# ML estimates

With ML-r²SCAN, against HSE06's band edges, we obtain for a Si atom occupying a P lattice site (Si_P) in ZnP2 (P21/c, #14) a defect's deepest level, from the nearer band edge of 0.6 eV.